ML-r2SCAN meta-GGA gives ruthenium containing dissolved palladium at 850 kelvin a grain-boundary segregation free energy ΔG_seg of -0.38 eV.
ML-r2SCAN meta-GGA gives In in Cu at 900 K a grain-boundary segregation free energy ΔG_seg of -0.54 eV.
ML-r2SCAN meta-GGA gives nickel containing dissolved tellurium at 400 kelvin a grain-boundary segregation free energy ΔG_seg of -0.95 eV.
ML-r2SCAN meta-GGA predicts that Co in Pd at 650 K has a grain-boundary segregation free energy ΔG_seg of -0.17 eV.
ML-r2SCAN meta-GGA gives copper containing dissolved tin at 400 kelvin a grain-boundary segregation free energy ΔG_seg of -0.63 eV.
ML-r2SCAN meta-GGA predicts that iridium containing dissolved boron at 900 kelvin has a grain-boundary segregation free energy ΔG_seg of -1.59 eV.
ML-r2SCAN meta-GGA predicts that aluminum containing dissolved tungsten at 400 kelvin has a grain-boundary segregation free energy ΔG_seg of -0.37 eV.
ML-r2SCAN meta-GGA predicts that Ru-doped hcp-Co at 400 K has a grain-boundary segregation free energy ΔG_seg of -0.20 eV.
ML-r2SCAN meta-GGA predicts that iridium containing dissolved barium at 750 kelvin has a grain-boundary segregation free energy ΔG_seg of -2.66 eV.
ML-r2SCAN meta-GGA predicts that gold containing dissolved niobium at 600 kelvin has a grain-boundary segregation free energy ΔG_seg of -0.20 eV.
ML-r2SCAN meta-GGA predicts that molybdenum containing dissolved strontium at 400 kelvin has a grain-boundary segregation free energy ΔG_seg of -2.23 eV.
ML-r2SCAN meta-GGA predicts that tantalum containing dissolved indium at 650 kelvin has a grain-boundary segregation free energy ΔG_seg of -0.35 eV.